These calculated values have been blurred a little, so none is exact.

Going by approximate HSE06 + SOC, the electron injection barrier shift for tin replacing silicon at site 1 (surrounded by 1 Ge and 3 Si) in atomic layer 2 of sample 13 of an amorphous Ti0.50(Si,Ge)0.50 contact on Si0.5Ge0.5 should be -0.1 eV.
Here the electron injection barrier shift for B for Si in plane 3 (site 2, with 4 Si as neighbours) at a contact of amorphous Ti0.50Si0.50 on Si, sample 22 is given by approximate HSE06 (VASP, unrelaxed) as 0.73 eV.
Note that the approximate r2SCAN (VASP, relaxed, k points: 4) electron injection barrier shift for Se in a void of the film (site 2, with 2 Ti and 6 Si as neighbours) at a contact of amorphous Ti0.50Si0.50 on Si, sample 1 is about 0.2 eV.
The approximate HSE06 + SOC result for the electron injection barrier shift of silicon contacted by amorphous Pt0.50Si0.50 (sample 2) with P in place of Si at site 4 of plane 2 (4 neighboring Si atoms) is about -0.50 eV.
Approximate r2SCAN (VASP, relaxed, k points: 4, spin orbit: False) | Sn for Si in plane 2 (site 1, with 1 Ge and 3 Si as neighbours) at a contact of amorphous Ti0.50(Si,Ge)0.50 on Si0.5Ge0.5, sample 13 | electron injection barrier shift | about 0.02 eV
Going by approximate r2SCAN (VASP, relaxed), the electron injection barrier shift for sample 4 of the S-doped amorphous Ti0.50(Si,Ge)0.50 contact on Si0.5Ge0.5 (dopant replacing Si at film site 2, next to 5 Ti and 2 Si) should be 0.09 eV.
Property: electron injection barrier shift; system: silicon contacted by amorphous Ti0.50Si0.50 (sample 14) with P in place of Si at site 4 of plane 5 (4 neighboring Si atoms); approximate HSE06 (VASP, unrelaxed) value: -0.76 eV.
For Al for Si in plane 2 (site 2, with 2 Ge and 2 Si as neighbours) at a contact of amorphous Ti0.50(Si,Ge)0.50 on Si0.5Ge0.5, sample 5, the electron injection barrier shift at the approximate HSE06 + SOC level of theory is 0.55 eV.
For substitutional Se on Si site 3 (1 Ti, 2 Ge and 2 Si neighbors) in plane 2 of the amorphous Ti0.62(Si,Ge)0.38/Si0.5Ge0.5 interface (sample 2), the electron injection barrier shift at the approximate r2SCAN (Ansatz, on VASP's structure) level of theory is -0.1 eV.
For silicon contacted by amorphous Ti0.50Si0.50 (sample 16) with B in place of Si at site 1 of plane 3 (4 neighboring Si atoms), the electron injection barrier shift expected from approximate r2SCAN (Ansatz, unrelaxed) is about 0.60 eV.
The electron injection barrier shift that approximate HSE06 (VASP, unrelaxed, k points: 2) assigns to B at film void site 1 (neighbors Ti ×3, Ge ×5) in a-Ti0.50Ge0.50/Ge contact stack sample #2 is -0.1 eV.
